Values estimated by a neural network for real and hypothetical materials (not calculations)

We ran ML-r²SCAN on amorphous Hf₇₃Ta₁₉Ga₈ alloy (remark: a learned potential made the glass) and found that its energy of formation is 0.07 eV per atom.
When amorphous 55.5B₂O₃–26.4Ga₂O₃–18.2ZnO (mol%) is calculated with ML-r2SCAN+rVV10 (remark: a learned potential made the glass), the energy of formation is -2.27 eV per atom.
We ran ML-r²SCAN on amorphous Fe₄₄Ni₃₇P₁₉ alloy (remark: a learned potential made the glass) and found that its energy of formation is -0.17 eV per atom.
When a-Ge₂₄Si₄₃Te₃₃ is calculated with ML-r2SCAN+rVV10 (remark: a learned potential made the glass), the energy of formation is 0.12 eV per atom.
We ran ML-r2SCAN+rVV10 on a-Ge₂₄Se₃₆Te₄₀ (remark: a learned potential made the glass) and found that its energy of formation is -0.06 eV per atom.
We ran ML-r2SCAN+rVV10 on amorphous 48.9SiO₂–42.4ZrO₂–8.7P₂O₅ (mol%) (remark: a learned potential made the glass) and found that its energy of formation is -3.12 eV per atom.
We ran ML-r2SCAN+rVV10 on amorphous 74.6TiO₂–13In₂O₃–6.8HfO₂–5.6SnO₂ (mol%) (remark: a learned potential made the glass) and found that its energy of formation is -3.00 eV per atom.
When amorphous O71H29 at 2.110 g/cm³ is calculated with ML-r2SCAN+rVV10 (remark: a learned potential made the glass), the energy of formation is -0.84 eV per atom.
When a-B₅₃N₁₈Si₂₉ (2.443 g/cm3) is calculated with ML-r2SCAN+rVV10 (remark: a learned potential made the glass), the energy of formation is -0.08 eV per atom.
We ran ML-r2SCAN+rVV10 on amorphous 66.7SiO₂–18.7B₂O₃–8.7P₂O₅–6Ta₂O₅ (mol%) (remark: a learned potential made the glass) and found that its energy of formation is -2.76 eV per atom.
We ran ML-r2SCAN+rVV10 on amorphous Te83La17 oxide (remark: a learned potential made the glass) and found that its energy of formation is -1.53 eV per atom.
We ran ML-r2SCAN+rVV10 on a-Ge₂₅As₁₇Te₄₃Se₁₅ (remark: a learned potential made the glass) and found that its energy of formation is 0.02 eV per atom.
We ran ML-r2SCAN+rVV10 on amorphous 41.7SiO₂–19In₂O₃–25WO₃–14.3SnO₂ (mol%) (remark: a learned potential made the glass) and found that its energy of formation is -2.28 eV per atom.
When amorphous Hf73Ta13Zr14 oxide is calculated with ML-r2SCAN+rVV10 (remark: a learned potential made the glass), the energy of formation is -3.62 eV per atom.
When a-As₂₀Te₂₄S₃₄Se₂₂ is calculated with ML-r2SCAN+rVV10 (remark: a learned potential made the glass), the energy of formation is 0.04 eV per atom.
We ran ML-r2SCAN+rVV10 on amorphous 81SiO₂–19K₂O (mol%) (remark: a learned potential made the glass) and found that its energy of formation is -2.84 eV per atom.